At the ML-r²SCAN level, Na and P on each other's sites in NaEr(PO4)F (C2/m) (charge: 0) shows an energy to exchange two nearby atoms of 6.00 eV.